At the ML-r2SCAN+rVV10 with HSE06 band edges level, the cubic YN(100)/cubic BaSnO$_{3}$(100) heterojunction shows a valence band lineup (YN measured from BaSnO$_{3}$) of 2.09 eV. At the ML-r²SCAN level, Ga4PdPt in F-43m shows a bulk modulus K of 119 GPa.